Output of a DFT surrogate for real and hypothetical materials

ML-r²SCAN run on orthorhombic TiMo3C3 (Pmma), C–Ti exchange defect, charge: 0 finished: formation energy of a close antisite pair = 9.98 eV